Machine-learning estimates, not calculations

At the ML-r²SCAN+rVV10 level, orthorhombic Ag₂BaSnS₄ (010) on antifluorite Mg₂Si (111) shows a work of interfacial separation of 0.56 J m⁻².
According to ML-r²SCAN+rVV10, trigonal HfTe₂ (0001) on bcc W (110) has a work of interfacial separation of 1.28 J m⁻².
At the ML-r²SCAN+rVV10 level, fcc Ni (100) on orthorhombic Rb₂PtS₂ (011) (remark: this method failed a lab check: work of separation) shows a work of interfacial separation of 1.21 J m⁻².
According to ML-r²SCAN+rVV10, tetragonal CuInSe₂ (110) on monoclinic LaTaO₄ (100) has a work of interfacial separation of 0.73 J m⁻².
According to ML-r²SCAN+rVV10, hexagonal SrIn₂P₂ (0001) on perovskite SrBiO₃ (011) has a work of interfacial separation of 1.3 J m⁻².
According to ML-r²SCAN+rVV10, P4/mmm NbRu(111) on P3121 BeF2(10-10) (remark: this method failed a lab check: work of separation) has a work of interfacial separation of 1.08 J m⁻².
At the ML-r²SCAN+rVV10 level, P6/mmm YCu5(10-10) on Pm-3n Nb3Au(100) shows a work of interfacial separation of 3.48 J m⁻².
At the ML-r²SCAN+rVV10 level, Ga₂O₃ (010) (β-gallia structure) with a K (110) overlayer (remark: this method failed a lab check: a work of adhesion's change between two substrates) shows a work of separation (WoS) of 1.5 J m⁻².
At the ML-r²SCAN+rVV10 level, hexagonal Mn₅Ge₃ (101̄0) on tetragonal BaZrN₂ (001) (remark: this method failed a lab check: work of separation) shows a work of interfacial separation of 0.87 J m⁻².
According to ML-r²SCAN+rVV10, rock-salt ThSe (100) on bcc V (111) has a work of interfacial separation of 2.38 J m⁻².
At the ML-r²SCAN+rVV10 level, P63/mmc Zr(0001) on Fd-3m Ge(100) (remark: this method failed a lab check: work of separation) shows a work of interfacial separation of 3.05 J m⁻².
According to ML-r²SCAN+rVV10, cubic TiW (100) [bcc (100)] on tetragonal BaTiO₃ (100) (remark: this method failed a lab check: work of separation) has a work of interfacial separation of 2.92 J m⁻².
At the ML-r²SCAN+rVV10 level, trigonal MgO₂H₂ (0001) on cubic NaCl (100) shows a work of interfacial separation of 0.28 J m⁻².
At the ML-r²SCAN+rVV10 level, PdSi (011) (MnP type) with a Mg (0001) overlayer (remark: this method has passed no lab check, and failed one on pairs that react) shows a work of separation (WoS) of 1.99 J m⁻².
At the ML-r²SCAN+rVV10 level, tetragonal AgGaSe₂ (101) on trigonal SnSe₂ (0001) shows a work of interfacial separation of 0.27 J m⁻².
At the ML-r²SCAN+rVV10 level, Pmmn Cu3Sn(001) on Cmce Bi2TeO6(110) (remark: this method failed a lab check: work of separation) shows a work of interfacial separation of 1.46 J m⁻².
At the ML-r²SCAN+rVV10 level, cubic TiN (100) on tetragonal CdZnTe₂ (100) [zincblende (110)] (remark: this method failed a lab check: work of separation) shows a work of interfacial separation of 0.46 J m⁻².
According to ML-r²SCAN+rVV10, CsCl-type YbPd (110) on C15 NdPt₂ (111) has a work of interfacial separation of 2.68 J m⁻².
At the ML-r²SCAN+rVV10 level, pyrite-type PdSb₂ (100) on hexagonal WN (101̄0) shows a work of interfacial separation of 0.87 J m⁻².
At the ML-r²SCAN+rVV10 level, P63/mmc Dy(0001) on P-62m Pd2Si(10-10) shows a work of interfacial separation of 3.8 J m⁻².
At the ML-r²SCAN+rVV10 level, Al(001) on Ti-ended PbTiO3(100) (tetragonal perovskite structure) (remark: this method failed a lab check: a work of adhesion's change between two substrates) shows a work of separation (WoS) of 1.26 J m⁻².
According to ML-r²SCAN+rVV10, body-centered tetragonal In (001) on tetragonal ZnGa₂S₄ (100) (remark: this method failed a lab check: work of separation) has a work of interfacial separation of 0.65 J m⁻².
According to ML-r²SCAN+rVV10, hexagonal TaSi₂ (101̄1) on fcc Ni (100) has a work of interfacial separation of 5.03 J m⁻².
According to ML-r²SCAN+rVV10, Pm-3m LaB6(111) on R-3 MgTiO3(0001) (remark: this method failed a lab check: work of separation) has a work of interfacial separation of 0.85 J m⁻².
According to ML-r²SCAN+rVV10, rock-salt HgPo (110) on rhombohedral ZnSnF₆ (011̄2) (remark: this method failed a lab check: work of separation) has a work of interfacial separation of 0.38 J m⁻².
According to ML-r²SCAN+rVV10, Ru(0001) on C-ended Ti3AlC(111) (antiperovskite structure) (remark: this method has passed no lab check, and failed one on pairs that react) has a work of separation (WoS) of 5.25 J m⁻².
According to ML-r²SCAN+rVV10, Pnma CoB(210) on Pm-3m YZn(100) has a work of interfacial separation of 3.69 J m⁻².
According to ML-r²SCAN+rVV10, Fm-3m Co(100) on P-3m1 ZrS2(0001) (remark: this method failed a lab check: work of separation) has a work of interfacial separation of 1.58 J m⁻².
At the ML-r²SCAN+rVV10 level, orthorhombic Cu₂SnTe₃ (121) on trigonal La₂O₃ (011̄1) (remark: this method failed a lab check: work of separation) shows a work of interfacial separation of 0.75 J m⁻².
At the ML-r²SCAN+rVV10 level, rhombohedral PdCoO₂ (011̄5) on L10 NbIr (100) shows a work of interfacial separation of 4.1 J m⁻².
According to ML-r²SCAN+rVV10, hexagonal Y₅Ge₃ (101̄0) on trigonal BaMg₂As₂ (101̄1) (remark: this method failed a lab check: work of separation) has a work of interfacial separation of 1.39 J m⁻².
At the ML-r²SCAN+rVV10 level, cubic LaMg₂ (111) on cubic RuAl (100) shows a work of interfacial separation of 4.17 J m⁻².